ML-HSE06 + SOC gives the Hg0.625Zn0.375S0.8125Te0.1875/ZnSTe (Te content 37.5%) heterojunction on a (110) Zn0.0625Cd0.9375S substrate a predicted energy gap of the second layer of 1.68 eV.